Predictions of a model fitted to DFT (not calculations).

At the ML-RPBE level, the (11-20) surface of PaZr2 [P-6m2] shows an adsorption energy of H by RPBE of -0.83 eV.
At the ML-HSE06, on the structure from r2SCAN level, Gd2Be3W2O12 [I41/acd] shows an electronic permittivity of 4.15.
At the ML-r²SCAN level, zinc(II) carbonate [P2_1, monoclinic] shows an electronic permittivity of 2.83.
At the ML-r2SCAN+rVV10 with HSE06 band edges level, Pd(111) on Sc2O3(110) (bixbyite structure) shows an electron barrier of 2.98 eV.
At the ML-r2SCAN with HSE06 band edges level, C on O's site in Mg3ZnO4 [Pm-3m] (remark: further charges may be stable) shows a transition level above valence band (0/-1) of 2.44 eV.
According to ML-r²SCAN, crystalline Mo3AlN4 on a ZrO2 substrate (remark: a learned potential made the glass; this method failed a lab check) has an effective work function of 3.73 eV.
According to ML-r²SCAN, SrNbVO6 [P21212] (remark: without LO-TO splitting) has a highest zone-center phonon of 906 cm-1.
According to ML-HSE06 with spin–orbit coupling, the Ga0.125In0.875As/GaAs heterojunction, strained to GaAs (001) (remark: this method failed a lab check) has an electron barrier from the first layer into the second of 0.58 eV.
At the ML-r2SCAN+rVV10 level, C2/m Al2O3(100) on R-3m PdCoO2(0001) (remark: this method failed a lab check) shows a work of separation of 1.99 J/m².
According to ML-DD-RSH-CAM, O vacancy in Sr2CaWO6 [I4/m] (remark: further charges may be stable) has a transition level above valence band (+1/0) of 5.17 eV.
According to ML-HSE06 with spin–orbit coupling, the In0.5Ga0.5As0.875Sb0.125/InAs heterojunction, strained to In0.2325Ga0.7675As (001) (remark: this method failed a lab check) has a hole barrier from the first layer into the second of 0.04 eV.
According to ML-r2SCAN+rVV10, a film of orthorhombic BaTiO3(010) on BiAlO3(11-20) (remark: this method failed a lab check) has a work of separation of 2.85 J/m².
According to ML-r²SCAN, a neutral O monovacancy in tantalum(IV) oxide [P2_1/c, monoclinic] (oxygen-rich environment) has a formation energy of 6.17 eV.
At the ML-r2SCAN+rVV10 level, a film of Ru5Si3(010) on CaCO3(0001) (remark: this method failed a lab check) shows a work of separation of 0.82 J/m².
At the ML-r²SCAN level, the (104) face of Zn2PrAs2 [P4/nmm, tetragonal] shows a surface energy of 0.52 J/m2.
According to an ML model of a dielectric-dependent hybrid with spin–orbit coupling, NaTa0.75Sb0.25O3/SrZr0.75Hf0.25O3 on PrScO3(001) (remark: this method failed a lab check) has an electron barrier from the first layer into the second of 1.57 eV.
At the ML-r2SCAN+rVV10 with HSE06 band edges level, cubic ZnS(110) on top of ZnSiN2(010) shows a valence offset (film less substrate) of 0.70 eV.
According to ML-r²SCAN, FeZn8ZrMg [Cmmm, orthorhombic] has a plasma frequency of 3.17 eV.
At the ML-GGA-PBEsol level, the (010) face of ReZnSiO2N2 [Cm, monoclinic] shows a surface energy of 2.07 J/m2.
At the ML-r²SCAN level, a stack with a mixed oxide of boron (50%) and indium (50%) between amorphous SiO2 and amorphous HfO2 (remark: a learned potential made the glass; this method failed a lab check; the HfO2 is largely crystalline) shows a threshold shift of -0.122 V.
At the ML-r2SCAN+rVV10 level, CuZn(110) on V2C(111) (ζ-Fe2N structure) (remark: this method failed a lab check) shows a work of separation of 2.99 J/m².
According to ML-r2SCAN with HSE06 band edges, a Ta monovacancy in TaTlS3 [Pnma, orthorhombic] (optimal growth conditions for forming the defect) (remark: further charges may be stable) has a formation energy with Fermi level in mid gap of 1.37 eV.
According to ML-r²SCAN, CdCu2SiSeS3 [Cm, monoclinic] has a shear modulus of 29.4 GPa.
At the ML-HSE level, CdAl2Te3Se [P1] shows a predicted band gap of 2.55 eV.
According to ML-r²SCAN, Hf3V2As7Rh3 [Amm2, orthorhombic] has a formation energy of -0.77 eV/atom.
According to ML-r²SCAN, MgNb3Zr2 [R-3m, rhombohedral] has a plasma frequency of 3.82 eV.
According to ML-r²SCAN, amorphous 64SiO2·36TiO2 (remark: a learned potential made the glass) has a formation energy of -2.94 eV/atom.
At the ML-GGA-PBEsol level, the (001) surface of U6Re6Si2Mo6C13 [Cmc21] shows a work function of 4.04 eV.
At the ML-HSE level, GaBiZnO4 [P-1, triclinic] shows a formation energy of -1.50 eV/atom.
At the ML-r²SCAN level, ZnRhMoNb [I-4m2, tetragonal] shows a predicted band gap of 0.00 eV.
According to ML-r2SCAN+rVV10, the (001) face of ZnS2C2N2 [P-1, triclinic] has an ionization potential of 6.71 eV.
At the ML-r²SCAN level, an amorphous SiO2/HfO2 stack with an oxide layer whose cations are 50% tungsten and 50% lanthanum at a combined areal density of 10.9×10¹⁴ cm⁻² (remark: a learned potential made the glass; this method failed a lab check; the HfO2 is largely crystalline) shows a threshold shift of -0.414 V.